Q: What does ML-r²SCAN with HSE06 band edges give for Co_{V} in magnesium metavanadate (MgV2O6) (Pbcn, orthorhombic) (remark: further charges may be stable)?
A: The acceptor ionization energy (0/−) is 1.8 eV.

Q: What does ML-r²SCAN+rVV10 with HSE06 band edges give for Fm-3m SrCl2(111) on Pnma Sr2Si(100)?
A: The VBO (SrCl2 − Sr2Si) is -5.5 eV.